Surrogate-model predictions

orthorhombic BaPd(010)/cubic OsSi(110) junction by ML-predicted r2SCAN+rVV10 (remark: this method failed a lab check: work of separation) => ideal work of separation 2.08 J/m2
I4/mcm Fe2B(001) on Pm-3n Mo3Ge(110) by ML-predicted r2SCAN+rVV10 => ideal work of separation 4.85 J/m2
cubic CoSi(111)/orthorhombic CaAg(010) junction by ML-predicted r2SCAN+rVV10 => ideal work of separation 2.36 J/m2
I4/mcm W5Si3(110) on P42/mnm MoO2(101) by ML-predicted r2SCAN+rVV10 => ideal work of separation 2.95 J/m2
hexagonal Zr2InN(0001)/cubic ZrB12(111) junction by ML-predicted r2SCAN+rVV10 => ideal work of separation 5.87 J/m2
tetragonal FeNi(100)/tetragonal ZrO2(001) junction by ML-predicted r2SCAN+rVV10 (remark: this method failed a lab check: work of separation) => ideal work of separation 2.19 J/m2
I4/mmm Y2BiO2(101) on Cmcm NbB(111) by ML-predicted r2SCAN+rVV10 => ideal work of separation 1.88 J/m2
cubic Ni3Si(110)/cubic Ag(110) junction by ML-predicted r2SCAN+rVV10 => ideal work of separation 3.12 J/m2
orthorhombic YSi(111)/hexagonal Sr(10-10) junction by ML-predicted r2SCAN+rVV10 => ideal work of separation 1.18 J/m2
tetragonal Hf5Te4(110)/cubic Pb(100) junction by ML-predicted r2SCAN+rVV10 => ideal work of separation 0.85 J/m2
tetragonal Zr3Te(110)/cubic YbPd(110) junction by ML-predicted r2SCAN+rVV10 => ideal work of separation 2.79 J/m2
P63/mmc Hf(0001) on C2/m Sr2Ru3O10(10-1) by ML-predicted r2SCAN+rVV10 => ideal work of separation 7.6 J/m2
hexagonal Ti(10-10)/orthorhombic ScSi(010) junction by ML-predicted r2SCAN+rVV10 => ideal work of separation 2.96 J/m2
tetragonal TaRu(101)/cubic BaSnO3(110) junction by ML-predicted r2SCAN+rVV10 (remark: this method failed a lab check: work of separation) => ideal work of separation 3.25 J/m2
trigonal Ti2O(0001)/tetragonal GeO2(101) junction by ML-predicted r2SCAN+rVV10 (remark: this method failed a lab check: work of separation) => ideal work of separation 6.88 J/m2
Im-3m Cs(111) on F-43m InP(111)B by ML-predicted r2SCAN+rVV10 (remark: this method failed a lab check: work of separation) => ideal work of separation 1.45 J/m2